Machine-learning estimates, not calculations

According to ML-predicted HSE06, interstitial Ni beside Zn replacing a Si atom in zinc-blende SiGe [F-43m] (an ordered alloy) (remark: shallow levels aren't counted) has a transition level for -1/-2 relative to the VBM of 0.78 eV.
At the surrogate HSE06 level, the Zr_Al-Ni_i pair in α-Al2O3 (remark: shallow levels aren't counted) shows a -1/-2 thermodynamic level (from VBM) of 7.82 eV.
According to estimated HSE06, the nearest-neighbour configuration of Li substituting for Hf and one F atom in place of a host O atom in monoclinic HfO2 (remark: shallow levels aren't counted) has a ε(0/-2) referenced to the valence band edge of 1.5 eV.
According to estimated HSE06, the nearest-neighbour pair of Pt on the Si sublattice and an interstitial Fe atom in diamond cubic Si [Fd-3m] (remark: shallow levels aren't counted) has a +1/0 thermodynamic level (from VBM) of 0.46 eV.
According to ML-estimated HSE06, a complex of arsenic at a gallium site and molybdenum at a gallium site in β-Ga2O3 (remark: shallow levels aren't counted) has a position of the +3/+2 level above the VBM of 2.45 eV.
According to ML-estimated HSE06, nitrogen at an oxygen site next to an iron atom at an interstitial site in monoclinic ZrO2 (remark: shallow levels aren't counted) has a transition level above valence band (+2/+1) of 1.99 eV.
According to estimated HSE06, a complex of a Cr_C substitution and Se substituting for Si in 4H-SiC (remark: shallow levels aren't counted) has a +4/+3 level relative to the VBM of 0.02 eV.
At the ML-HSE06 level, the Ge_Y-Sb_Y pair in cubic Y2O3 [Ia-3] (remark: shallow levels aren't counted) shows a -1/-3 charge-state transition energy above the VBM of 4.9 eV.
At the ML-predicted HSE06 level, the 1NN complex of the Zn-on-Ga substitution with substitutional Ta on the Ga site in cubic GaSb (remark: shallow levels aren't counted) shows a (0/-1) level measured from the valence band maximum of 0.04 eV.
At the ML-estimated HSE06 level, substitutional tin on the silicon sublattice beside magnesium in place of one silicon atom in β-Si3N4 (remark: shallow levels aren't counted) shows a -2/-4 thermodynamic level (from VBM) of 4.94 eV.
According to ML-estimated HSE06, a nearest-neighbor pair of an extra, interstitial Cl atom and Na at a Ga site in wurtzite GaN (remark: shallow levels aren't counted) has a transition level for 0/-1 relative to the VBM of 0.78 eV.
At the ML-estimated HSE06 level, substitutional B on the C site with a vacancy left by a missing C atom as its nearest neighbour in C [Fd-3m] (remark: shallow levels aren't counted) shows a thermodynamic -2/-3 level above the valence band of 4.78 eV.
At the ML-estimated HSE06 level, the Ti_Be-Cr_i pair in bromellite (BeO) (remark: shallow levels aren't counted) shows a (+5/+4) level measured from the valence band maximum of 1.06 eV.
According to ML-predicted HSE06, a single As atom replacing O adjacent to a single Lu atom replacing Sn in tetragonal SnO (remark: shallow levels aren't counted) has an energy of the +1/0 transition above the valence band top of 0.17 eV.
According to surrogate HSE06, interstitial C as a nearest neighbour of S on the N sublattice in 2H-AlN (remark: shallow levels aren't counted) has a transition level above valence band (+2/+1) of 1.6 eV.
At the ML-HSE06 level, K occupying one Si site immediately neighbouring B substituting for Hf in HfSiO4 [I41/amd] (remark: shallow levels aren't counted) shows a 0/-1 ionization level above the VBM of 1.85 eV.
According to ML-HSE06, substitutional O on the In site paired with O at an interstitial site at nearest-neighbour distance in crystalline InGaZnO4, with Ga and Zn ordered in rows (remark: shallow levels aren't counted) has a ε(0/-1) − E_V of 1.95 eV.
According to ML-predicted HSE06, Ta in place of one Zr atom beside Sc on the Zr site in HfZrO4 [Pc] (an ordered alloy) (remark: shallow levels aren't counted) has a (-1/-2) level measured from the valence band maximum of 5.28 eV.
At the surrogate HSE06 level, the 1NN complex of the Al_Ga substitutional defect with Ba occupying one Ga site in zinc-blende GaAs (remark: shallow levels aren't counted) shows a thermodynamic 0/-1 level above the valence band of 0.38 eV.
According to ML-predicted HSE06, an interstitial Be atom with an extra F atom between lattice sites as its nearest neighbour in α-quartz SiO2 (remark: shallow levels aren't counted) has an energy of the +1/-1 transition above the valence band top of 6.21 eV.
At the surrogate HSE06 level, one N atom in place of a host O atom next to S substituting for O in zincite (ZnO) (remark: shallow levels aren't counted) shows a transition level above valence band (0/-1) of 1.61 eV.
According to estimated HSE06, a Ti atom occupying a B site paired with a vacant B site in cubic BN (remark: shallow levels aren't counted) has a 0/-1 thermodynamic level (from VBM) of 2.28 eV.
At the estimated HSE06 level, the Na_Zr substitutional defect and In occupying one Si site on neighbouring sites in ZrSiO4 [I41/amd] (remark: shallow levels aren't counted) shows a transition level above valence band (-2/-4) of 2.21 eV.
At the ML-predicted HSE06 level, Hf at a site normally held by Zn adjacent to O substituting for S in zinc-blende ZnS [F-43m] (remark: shallow levels aren't counted) shows a thermodynamic +1/0 level above the valence band of 2.42 eV.